Surrogate-model predictions

ML-r²SCAN+rVV10 run on film of Ir(110) [Fm-3m] on La2Zr2O7(110) [Fd-3m] (remark: this method failed a lab check: work of separation) finished: work of separation = 1.5 J/m²
ML-r²SCAN+rVV10 run on film of Ba2OTe(001) [P4/nmm] on Rb2CaH4(001) [I4/mmm] finished: work of separation = 0.2 J/m²
ML-r²SCAN+rVV10 run on P63/mmc Cd(10-10) on Cmcm VB(111) finished: work of separation = 2.1 J/m²
ML-r²SCAN+rVV10 run on film of MgF2(100) [P42/mnm] on LaTaO4(001) [P21/c] finished: work of separation = 1 J/m²
ML-r²SCAN+rVV10 run on P4/mbm Mo3B2(100) on P63/mmc NiAs(10-10) finished: work of separation = 3.3 J/m²
ML-r²SCAN+rVV10 run on film of Ir2P(111) [Fm-3m] on PtSe2(0001) [P-3m1] finished: work of separation = 1.8 J/m²
ML-r²SCAN+rVV10 run on film of Nb(100) [Im-3m] on Ti(10-10) [P63/mmc] finished: work of separation = 4.2 J/m²
ML-r²SCAN+rVV10 run on film of DyH2(110) [Fm-3m] on ZrO2(111) [P21/c] (remark: this method failed a lab check: work of separation) finished: work of separation = 1.3 J/m²